Rough figures, taken from calculations and perturbed at random

approximate DFT (r2SCAN) gives Mg diffusing interstitially in yttrium oxide fluoride [R-3m] (rhombohedral, q=+2) (remark: The lowest form's or the saddle's largest moves, in the smaller cell and then in HSE06, add up to over 0.8 Å, so HSE06's value is less sure) a migration barrier (in all three dimensions) of 3.53 eV.
approximate DFT (r2SCAN) gives Zn migration by the interstitial mechanism in GaAs [F-43m] (zinc-blende, charge 0) a migration barrier (in all three dimensions) of 0.62 eV.
approximate hybrid DFT (HSE06) gives Cu diffusing interstitially in hafnium dioxide [Pca21] (polar orthorhombic, q=+1) a migration barrier (along [0 0 1]) of 1.44 eV.
approximate DFT (r2SCAN) predicts that Pt diffusing interstitially in scandium(III) oxide [Ia-3] (bixbyite, q=0) has a migration barrier (in all three dimensions) of 1.12 eV.
approximate hybrid DFT (HSE06) predicts that Be migration by the interstitial mechanism in ZnS [F-43m] (zinc-blende, charge +2) has a migration barrier (in all three dimensions) of 1.57 eV.
approximate DFT (r2SCAN) gives Br migration by the interstitial mechanism in Al2O3 [C2/m] (θ-phase, charge -1) (remark: In r2SCAN a form with the displaced host atom further from the guest, or the host further rearranged, lies up to 0.5 eV below the lowest compact form) a migration barrier (along [0 1 0]) of 1.66 eV.
approximate DFT (r2SCAN) gives Al migration by the interstitial mechanism in Ga2O3 [C2/m] (β-phase, charge +3) a migration barrier (along [0 0 1]) of 0.67 eV.
approximate DFT (r2SCAN) gives B diffusing interstitially in titanium disilicide [Fddd] (C54) a migration barrier (along [1 1 0]) of 1.56 eV.
approximate DFT (r2SCAN) predicts that O migration by the interstitial mechanism in BN [P63/mmc] (hexagonal, charge -2) has a migration barrier (within the (0 0 1) plane) of 0.36 eV.
approximate DFT (r2SCAN) predicts that Ta migration by the interstitial mechanism in TiO2 [I41/amd] (anatase, charge +5) (remark: In r2SCAN a form with the displaced host atom further from the guest, or the host further rearranged, lies up to 0.3 eV below the lowest compact form) has a migration barrier (in all three dimensions) of 2.24 eV.
approximate DFT (r2SCAN) gives the In–vacancy pair moving on the Zr sublattice in zirconium oxide [P21/c] (monoclinic, q=-5) (remark: The guest and the vacancy have formal charges of one sign, so they may repel, and be kept together only by the definition) a migration barrier (along [0 0 1]) of 2.34 eV.
approximate DFT (r2SCAN) gives Ga migration by the interstitial mechanism in MgO [Fm-3m] (rock-salt, charge +3) a migration barrier (in all three dimensions) of 1.22 eV.